Compound	Space group	System	Method	Remark	Transition level ε(+/0) measured from the VBM [eV]
monoclinic Al3BiO3	C2/m	Co on the Al site	ML-r²SCAN with HSE06 band edges	further charges may be stable	0.01
orthorhombic OsSi15C16	Pbam	interstitial C	ML-r²SCAN with HSE06 band edges	further charges may be stable	0.92
monoclinic RbC4N5	P2_1/c	O on the N site	ML-r²SCAN with HSE06 band edges	further charges may be stable	2.56
α-MgSO4	-	Al on the Mg site	ML-r²SCAN with HSE06 band edges	further charges may be stable	5.17
cubic Ca2PF	Fd-3m	Se on the P site	ML-hybrid DFT (HSE06)	further charges may be stable	2.14
La3CuGeSe7	P63	Zr on La's site	ML-r²SCAN with HSE06 band edges	further charges may be stable	1.64
orthorhombic Y2Se3	Fddd	Zr on the Y site	ML-hybrid DFT (HSE06)	further charges may be stable	1.83
monoclinic Sr6SeS5	C2/m	Ho on the Sr site	ML-hybrid DFT (HSE06)	further charges may be stable; 4f levels left out	3.36
Ba4Nb6O19	I23	O vacancy	ML-hybrid DFT (HSE06)	further charges may be stable	3.33
monoclinic Ca4SiN4	P2_1/c	P on the Si site	ML-DD-RSH-CAM	further charges may be stable	2.93
orthorhombic Ba2In2O5	-	K on the Ba site	ML-hybrid DFT (HSE06)	further charges may be stable	0.01
tetragonal Nb2NiRuSn2	I-42d	interstitial H	ML-hybrid DFT (HSE06)	further charges may be stable	0.55
tetragonal ordered BeTe0.5S0.5	I-42d	Sc on the Be site	ML-r²SCAN with HSE06 band edges	further charges may be stable	2.08
orthorhombic BeSiAsP	I2_12_12_1	Al on the Be site	ML-hybrid DFT (HSE06)	further charges may be stable	1.49
tetragonal Zn2OS	I-42d	Ge on the O site	ML-hybrid DFT (HSE06)	further charges may be stable	1.26
orthorhombic CdGaON	Pca2_1	interstitial H	ML-hybrid DFT (HSE06)	further charges may be stable	1.65
zircon-type HfSiO4	-	Nb on the Hf site	ML-hybrid DFT (HSE06)	further charges may be stable	3.59
K3BAs2	C2/c	Si on B's site	ML-DD-RSH-CAM	further charges may be stable	0.92
rhombohedral TlCa(NO2)3	R3	vacant O site	ML-hybrid DFT (HSE06)	further charges may be stable	1.62
trigonal Ag2ScInO4	P-3m1	Sr on the Ag site	ML-r²SCAN with HSE06 band edges	further charges may be stable	2.12
orthorhombic AgAu2O4	Cmmm	Br on the O site	ML-hybrid DFT (HSE06)	further charges may be stable	0.94
tetragonal In2GeSe	I-42d	interstitial Cu	ML-DD-RSH-CAM	further charges may be stable	0.56
rhombohedral YAl3(BO3)4	R32	Mn on the Y site	ML-hybrid DFT (HSE06)	further charges may be stable	1.00
monoclinic Ga2SiN3	P2_1/c	Mo on the Si site	ML-r²SCAN with HSE06 band edges	further charges may be stable	1.95
orthorhombic SrCuSbS3	Pmn2_1	Cu-on-Sr antisite	ML-r²SCAN with HSE06 band edges	further charges may be stable	0.21
AlNSBr3	P21/c	Se on Br's site	ML-r²SCAN with HSE06 band edges	further charges may be stable	0.95
hexagonal GaN	P6_3mc	Si on the Ga site	ML-hybrid DFT (HSE06)	further charges may be stable	3.19
Be2Ge2AsP3	C2	Sb on Ge's site	ML-r²SCAN with HSE06 band edges	further charges may be stable	1.37
tetragonal ordered CdSn0.5Si0.5P2	I-4	As on the Si site	ML-hybrid DFT (HSE06)	further charges may be stable	1.44
orthorhombic ordered PbHf0.4Ti0.6O3	Pmm2	vacant Ti site	ML-hybrid DFT (HSE06)	further charges may be stable	0.28
triclinic AlVO4	P-1	interstitial Na	ML-r²SCAN with HSE06 band edges	further charges may be stable	3.50
Cs2Li14Pb3O14	R-3m	O vacancy	ML-hybrid DFT (HSE06)	further charges may be stable	1.89